Estimates, from a fitted model

For each compound: ML-estimated formation enthalpy [eV/atom]; ML-estimated Debye temperature [K]
ErTl2 | -0.37 155
Lu6Ge2O13 | -3.4 395
RbBeF3 [Pnma, #62] | -3.4 264
Sb3Pd5 | -0.51 194
Ga4Cl7 | -1.3 157
Sm3BeF11 | -4.2 348
SCl4 | -0.30 151
GaGe | -0.01 291